DyLuGa2SiO8 [P-1], T = 300 K by ML-r²SCAN -> lattice contribution to thermal conductivity in the isotopically pure limit 3.02 W/mK